Approximate values from a learned model for possibly hypothetical materials.

With ML-r2SCAN meta-GGA, we obtain for BaNiAuGe2 (P4/nmm) an average interband ε₂ between 800 and 2500 nm of 31.

Calculations on tetragonal LaIr₂Zn₂ (P4/nmm, no. 129) with ML-r2SCAN meta-GGA yield an average interband ε₂ between 800 and 2500 nm of 35.

With ML-r2SCAN meta-GGA, we obtain for orthorhombic Nb₄Mo₃Ru (Pmmm, no. 47) an average interband ε₂ between 800 and 2500 nm of 48.

With ML-r2SCAN meta-GGA, we obtain for orthorhombic Hf₄ReZn₃ (Pmmm, no. 47) an average interband ε₂ between 800 and 2500 nm of 23.

Calculations on tetragonal Ho₅Sc₆Zn₅Au₄ (I4̄m2, no. 119) with ML-r2SCAN meta-GGA yield an average interband ε₂ between 800 and 2500 nm of 38.

With ML-r2SCAN meta-GGA, we obtain for orthorhombic ScAu₅Zn₆ (Immm, no. 71) an average interband ε₂ between 800 and 2500 nm of 59.

Calculations on tetragonal VMn₃Ir₄ (P4̄m2, no. 115) with ML-r2SCAN meta-GGA yield an average interband ε₂ between 800 and 2500 nm of 45.

Calculations on tetragonal CaLa₃In₁₂ (P4/mmm, no. 123) with ML-r2SCAN meta-GGA yield an average interband ε₂ between 800 and 2500 nm of 46.

With ML-r2SCAN meta-GGA, we obtain for orthorhombic Cu₂PdGe (Cmcm, no. 63) an average interband ε₂ between 800 and 2500 nm of 43.

Calculations on rhombohedral Hf₂CuTi₃ (R3̄m, no. 166) with ML-r2SCAN meta-GGA yield an average interband ε₂ between 800 and 2500 nm of 48.

Calculations on monoclinic LaCoAl (C2/m, no. 12) with ML-r2SCAN meta-GGA yield an average interband ε₂ between 800 and 2500 nm of 31.

With ML-r2SCAN meta-GGA, we obtain for trigonal Ba₃RhTi₂O₉ (P3̄m1, no. 164) an average interband ε₂ between 800 and 2500 nm of 0.

With ML-r2SCAN meta-GGA, we obtain for trigonal Sc₃Co₄Zn₂Rh₂ (P3̄m1, no. 164) an average interband ε₂ between 800 and 2500 nm of 45.

With ML-r2SCAN+rVV10, we obtain for tetragonal BaRuInP (P4/nmm, no. 129) an average interband ε₂ between 800 and 2500 nm of 23.

Calculations on tetragonal Zn₂Rh₄C (I4₁/amd, no. 141) with ML-r2SCAN meta-GGA yield an average interband ε₂ between 800 and 2500 nm of 37.

Calculations on orthorhombic La₁₂Al₂Cu₅B₉Rh₁₂ (Cmc2₁, no. 36) with ML-r2SCAN meta-GGA yield an average interband ε₂ between 800 and 2500 nm of 36.

With ML-r2SCAN meta-GGA, we obtain for orthorhombic Sc₅FeRh₆ (Cmmm, no. 65) an average interband ε₂ between 800 and 2500 nm of 45.

Calculations on orthorhombic MgTi₃Pd (Cmcm, no. 63) with ML-r2SCAN meta-GGA yield an average interband ε₂ between 800 and 2500 nm of 46.

With ML-r2SCAN meta-GGA, we obtain for tetragonal Sr₂Mg₃AuGa₄ (P4̄m2, no. 115) an average interband ε₂ between 800 and 2500 nm of 32.

Calculations on tetragonal Ti₅Sn₄ (I4/m, no. 87) with ML-r2SCAN meta-GGA yield an average interband ε₂ between 800 and 2500 nm of 32.

Calculations on orthorhombic Mg₂AgSn₇ (Amm2, no. 38) with ML-r2SCAN meta-GGA yield an average interband ε₂ between 800 and 2500 nm of 72.

Calculations on trigonal NiAlB (P3̄m1, no. 164) with ML-r2SCAN meta-GGA yield an average interband ε₂ between 800 and 2500 nm of 23.

With ML-r2SCAN meta-GGA, we obtain for hexagonal Nb₂GeC (P6₃/mmc, no. 194) an average interband ε₂ between 800 and 2500 nm of 34.

Calculations on cubic ordered Hf₀.₂₅Ti₀.₇₅Ni (Fd3̄m, no. 227) with ML-r2SCAN meta-GGA yield an average interband ε₂ between 800 and 2500 nm of 38.